Machine-learning estimates, not calculations

When Ag on the Ga site paired with a V_Ga vacancy in wurtzite GaN is calculated with ML-estimated HSE06, the fixed-charge binding energy (q = 0) is 1.8 eV.